# Estimates from a network trained on simulations for materials that may not exist

compound & symmetry & system & method & remark & result \\
\hline
Y2CoPdC & P4/mmm & - & ML-r²SCAN & - & Drude plasma frequency 3.43 eV \\
AgBi$_{7}$Sn$_{8}$Te$_{20}$ (010) & P1 & - & ML-r²SCAN+rVV10 & - & γ$_{surf}$ 0.36 J/m² \\
ordered Sn$_{0.5}$Ge$_{0.5}$ (100) & Pnma & - & an ML model of the study of adsorption in HSE06 (starting from r²SCAN's structures) & - & DFT-HSE06 adsorption energy of atomic nitrogen 1.28 eV \\
Li$_{3}$Mg$_{5}$PbSb$_{3}$ & R3m & at a temperature of 300 K & ML-r²SCAN+rVV10 & - & phonon thermal conductivity of the isotopically pure crystal 2.63 W/m-K \\
Te$_{65}$S$_{27}$W$_{8}$ glass & - & - & ML-r²SCAN with HSE06's shift & a learned potential made the glass; this method failed a lab check & estimated optical band gap E$_{g}$ from the Tauc plot 0.64 eV \\
BiSiF7 & P212121 & - & ML-r²SCAN+rVV10 & - & E$_{f}$ -3.11 eV per atom \\
Cs$_{3}$Gd$_{2}$ZnAt$_{2}$I$_{13}$ & P$\bar{1}$ & - & ML-r²SCAN and r²SCAN+rVV10 & - & static k value 8.6 \\
Ta3MoNi2 & Fmm2 & - & ML-r²SCAN & - & compression modulus 244 GPa \\
As$_{46}$Te$_{34}$Nb$_{20}$ glass & - & - & ML-r²SCAN+rVV10 & a learned potential made the glass & per-atom formation energy -0.14 eV per atom \\
MnIr$_{5}$ & P4/mmm & - & ML-r²SCAN & - & estimated VBM–CBM gap 0.00 eV \\
LiPuHgBi$_{2}$O$_{8}$ & C2/c & - & ML-r²SCAN & without LO-TO splitting & maximum zone-center phonon frequency (no LO-TO splitting) 733 cm^-1 \\
Fe2PdTe & R-3m & - & ML-r²SCAN & - & compression modulus 68 GPa \\